Estimated by a model fitted to DFT

Ba (110) deposited on α-cristobalite-structured SiO₂ (001)
functional: estimated r²SCAN+rVV10
remark: this method failed a lab check: a work of adhesion's change between two substrates
ideal work of separation (W_sep): 2.75 J m-2

Pm-3m PrMg(111) on Pm-3m FeRh(100)
functional: estimated r²SCAN+rVV10
separation work: 3.09 J m-2

P63/mmc Ti2GaN(0001) on Fm-3m Co2MnSi(111)
functional: estimated r²SCAN+rVV10
separation work: 4.89 J m-2

orthorhombic Pd₃Te₂ (010)/tetragonal ZnSnP₂ (110)
functional: estimated r²SCAN+rVV10
remark: this method failed a lab check: work of separation
separation work: 1.43 J m-2

orthorhombic Ru₅Si₃ (010)/hexagonal Ru (101̄0)
functional: estimated r²SCAN+rVV10
separation work: 4.8 J m-2

P6/mmm YSi2(11-20) on F-43m CdS(111)B
functional: estimated r²SCAN+rVV10
remark: this method failed a lab check: work of separation
separation work: 1.16 J m-2

cubic VIr₃ (100)/orthorhombic BaSiN₂ (010)
functional: estimated r²SCAN+rVV10
remark: this method failed a lab check: work of separation
separation work: 0.88 J m-2

cubic PrB₆ (111)/hexagonal SrPd₅ (112̄1)
functional: estimated r²SCAN+rVV10
separation work: 2.51 J m-2

P63/mmc Dy(0001) on Fm-3m LiI(100)
functional: estimated r²SCAN+rVV10
remark: this method failed a lab check: work of separation
separation work: 0.55 J m-2

tetragonal MoSi₂ (001)/hexagonal Zr (101̄1)
functional: estimated r²SCAN+rVV10
separation work: 4.07 J m-2

R-3c LaCuO3(11-20) on Pm-3m ThTe(110)
functional: estimated r²SCAN+rVV10
separation work: 5.86 J m-2

cubic Ge (100)/monoclinic Ca₃WO₆ (001)
functional: estimated r²SCAN+rVV10
separation work: 1.6 J m-2

cubic MgO (100)/orthorhombic Ag₂SO₄ (001)
functional: estimated r²SCAN+rVV10
separation work: 0.85 J m-2

tetragonal Nb₂₁S₈ (110)/hexagonal Nd (0001)
functional: estimated r²SCAN+rVV10
separation work: 2.82 J m-2

cubic Pd (111)/cubic LaMg (110)
functional: estimated r²SCAN+rVV10
separation work: 4.08 J m-2

cubic Nb (110)/orthorhombic MoP₂ (021)
functional: estimated r²SCAN+rVV10
separation work: 3.97 J m-2